# Approximate values from a learned model for possibly hypothetical materials

crystal  symmetry  method  optical reflectivity R at 650 nm [%]
Eu2CaAsCl3  P4/mmm, No. 123  ML-r2SCAN+rVV10  18
Ni2SrGe2B  P4/mmm, No. 123  ML-r2SCAN  49